Source of all values: a machine-learned model estimating the named method's output, not calculations or measurements. Some random noise has been added.

Within the ML-estimated DFT-r2SCAN approximation, the relaxed separation work for the Mo(110)-on-Mo₂N(001) (anti-anatase type) interface carrying 12.0 atoms of H per square nanometre (remark: not checked against measurements) takes the value 2.5 J/m^2.
As for the Cd(0001)/CoSi(110) (FeSi type) stack with F impurities at 8.6e14 cm⁻² between the layers (remark: not checked against measurements), the work of separation (relaxed separated slabs minus the joined interface, per unit area, with the impurity on its preferred side) with ML-estimated DFT-r2SCAN comes out at about 0.1 J/m^2.
If you need the film-substrate work of separation (including relaxation, with the impurity remaining on the surface where it is more stable) for a film of La(001) on Nb₂C(011̄1) (anti-CdI2 type) with 12.2 atoms/nm² of Cr at the interface (remark: not checked against measurements), ML-estimated DFT-r2SCAN gives 2.9 J/m^2.
For a system consisting of the TiN(001)/LaAlO₃(112̄0) (rhombohedral perovskite type) boundary decorated with 6.2 atoms/nm² of B (remark: this method failed a lab check: a work of adhesion's change between two substrates), the ML-estimated r2SCAN+rVV10 work of separation after relaxation is 1.30 J/m^2.
Turning to the In(101)-on-Ta₂C(0001) (anti-CdI2 type) interface carrying 0.38 ML of B (remark: not checked against measurements), the ML-estimated DFT-r2SCAN work of separation after relaxation amounts to 2.56 J/m^2.
With ML-estimated r2SCAN+rVV10, the relaxed interfacial work of separation for Ba(110) deposited over 1.75 ML of Si on TaN-terminated Ta₂N(101̄1) (ε-Fe2N type) (remark: this method has passed no lab check, and failed one on pairs that react) is about 1.99 J/m^2.
Estimated relaxed adhesion energy (work per area to split the interface, minimized over which surface keeps the impurity) for an interface holding F impurities at 6.4e14 cm⁻² between In(101) and MoB₂(101̄4) (rhombohedral MoB₂ type) (remark: this method has passed no lab check, and failed one on pairs that react) (ML-estimated r2SCAN+rVV10): 1.3 J/m^2.
The relaxed separation work (lower of the values for leaving the impurity on the film or on the substrate) that ML-estimated r2SCAN+rVV10 assigns to TiN(001) bonded to ThO₂(111) (fluorite type) with 6.3e14 atoms/cm² of B in between (remark: this method failed a lab check: a work of adhesion's change between two substrates) is 1.18 J/m^2.
The table lists the ML-estimated DFT-r2SCAN relaxed work of separation (impurity left on the energetically preferred surface) for the interface between Li(110) and Ta₂C(0001) (anti-CdI2 type) containing 6.5 atoms/nm² of Cl (remark: not checked against measurements) as 0.5 J/m^2.
For Pd(001) bonded to CdF₂(111) (fluorite type) with S at 1.07 monolayer coverage in between (remark: this method failed a lab check: a work of adhesion's change between two substrates), the ML-estimated r2SCAN+rVV10 work of separation is about 0.6 J/m^2.
Density functional theory with ML-estimated DFT-r2SCAN puts the separation energy per unit area (after relaxation, impurity kept on the side that minimizes the energy) for Sn(100) on W-terminated W₂B(001) (CuAl2 type) with 1.3e15 S atoms per square centimetre trapped beneath the film (remark: not checked against measurements) at about 0.4 J/m^2.
What does ML-estimated DFT-r2SCAN give for the work of separation after relaxation of the Sb(0001)/NiSi(011) (MnP type) interface after the addition of 6.0e14 atoms/cm² of C (remark: not checked against measurements)? about 0.24 J/m^2.
